The numbers that follow are not calculations or measurements: all are machine-learned estimates of what the specified method would give. Some random noise has been added.

Estimated dopant segregation energy (best interface site relative to the semiconductor interior, negative if the interface is preferred) for an interstitial O atom located at the Ge(110)/MoSi2 (MoSi2 type) boundary (remark: an idealized interface) (ML-predicted r2SCAN): -1.3 eV.
With the ML-predicted r2SCAN functional, the segregation energy (minimum dopant energy over interface sites minus its energy within the semiconductor) for the Al_Ge substitutional defect at the plane of contact between NbPtSi and Ge(001) (remark: an idealized interface) works out to about -0.69 eV.
According to ML-predicted r2SCAN, the dopant segregation energy for an interstitial Cr atom at the junction of TiCr2 (relaxed from COD 1525361) and Si(111) (remark: an idealized interface) equals -2.51 eV.
This section concerns an extra F atom between lattice sites at the SiGe(001) face beneath a layer of Mo2C (remark: an idealized interface), whose best-site segregation energy in ML-predicted r2SCAN is about -1.3 eV.
The ML-predicted r2SCAN value of the interfacial segregation energy for Al substituting for Si at the interface of SiGe3(001) with an overlayer of amorphous Y0.9Hf0.1O1.55 (remark: an idealized interface; a learned potential made the glass) is -1.0 eV.
